{"formula": "F-43m GaSb(110) on Cmcm La3TaO7(001)", "xc": "ML-r²SCAN+rVV10", "remark": "this method failed a lab check", "work per unit area to separate the interface into two free surfaces [J/m2]": 0.75}
{"formula": "glassy Si₀.₉La₀.₁O₁.₀₃₇N₀.₆₀₉", "xc": "ML-r2SCAN", "remark": "a learned potential made the glass", "formation energy E_f [eV/atom]": -2.22}
{"formula": "Co4Ba2Ir3", "sg": "C2/m", "xc": "ML-r2SCAN", "formation energy from the elements [eV/atom]": -0.01}
{"formula": "amorphous Y81Al12Ba7 oxide", "xc": "ML-r²SCAN+rVV10", "remark": "a learned potential made the glass", "Young's modulus E [GPa]": 103}
{"formula": "MoSi₂(110) contact to 1L-WSe₂", "xc": "ML-r²SCAN+rVV10 with HSE06 band edges", "remark": "this method failed a lab check", "Schottky barrier to the conduction band [eV]": 0.58}
{"formula": "triclinic Os-Pd-Ru-Pt compound Os₆Pd₄Ru₉Pt₆", "sg": "P1", "case": "(101) face", "xc": "ML-r2SCAN", "work function φ [eV]": 4.93}
{"formula": "triclinic Ni₁₉OsO₂₀ (nickel osmium oxide)", "sg": "P-1", "xc": "ML-r2SCAN", "remark": "without LO-TO splitting", "highest Γ-point phonon frequency [cm-1]": 574}
{"formula": "monoclinic Y₄Mo₂Zn₃C₃ (yttrium molybdenum zinc carbide)", "sg": "C2/c", "xc": "ML-r2SCAN", "formation energy from the elements [eV/atom]": -0.39}
{"formula": "tetragonal Sr-Al-Sn compound SrAlSn₃", "sg": "I4mm", "xc": "ML-r2SCAN", "estimated energy band gap [eV]": 0.00}
{"formula": "TbTh3FeSi2C", "sg": "C2", "xc": "ML-r²SCAN, quasi-harmonic to first order", "r2SCAN-calculated average linear thermal expansivity at room temperature [×10⁻⁶ K⁻¹]": 7.8}
{"formula": "Cu2(TeO3)Cl2", "sg": "P21/m", "xc": "ML-r²SCAN+U+rVV10", "G [GPa]": 19.4}
{"formula": "triclinic Te₁₀H₂₄CdCl₂N₄Se₂", "sg": "P-1", "xc": "ML-HSE06", "electronic part of the relative permittivity (ε_el)": 5.12}
{"formula": "tetragonal Ti-Al-Fe-Pt compound TiAl₇Fe₆Pt₁₄", "sg": "P4/mmm", "xc": "ML-r²SCAN, quasi-harmonic to first order", "r2SCAN-calculated average linear thermal expansivity at room temperature [×10⁻⁶ K⁻¹]": 10.0}
{"formula": "tetragonal CaMn₂Ge₂ (calcium manganese germanide)", "sg": "I4/mmm", "case": "Ge and Mn on each other's sites, charge: 0", "xc": "ML-r2SCAN", "formation energy of a close antisite pair [eV]": 2.66}
{"formula": "trigonal Al₃VO₇ (aluminum vanadium oxide)", "sg": "P3₁12", "xc": "ML-r2SCAN", "mean κ_lat at room temperature with no phonon–isotope scattering (r2SCAN phonon BTE) [W/(m·K)]": 8.4}
{"formula": "rhombohedral Ga₂AsP", "sg": "R3m", "case": "C dopant on an As site", "xc": "ML-r²SCAN+rVV10 with HSE06 band edges", "remark": "further charges may be stable", "ε(0/−1) − E_v [eV]": 0.02}